Estimated by a model fitted to DFT

compound & functional & work of separation W_sep [J/m^2] \\
\hline
MgB9N (0001) on top of Nb2O5 (100) & surrogate r2SCAN+rVV10 & 1.76 \\
ThTe (110) on top of Ni (111) & surrogate r2SCAN+rVV10 & 3.13 \\